Machine-learning estimates, not calculations

ML-estimated r2SCAN+rVV10 predicts that Zr(0001) on NiSi2(110) (fluorite structure) (remark: this method has passed no lab check, and failed one on pairs that react) has a reversible work per unit area to separate the interface into two free surfaces of 4.01 J/m^2.
ML-estimated r2SCAN+rVV10 predicts that VNi₃(101) on BaMg₂Bi₂(0001) (remark: this method failed a lab check: work of separation) has a work per unit area to separate the interface into two free surfaces of 2.58 J/m^2.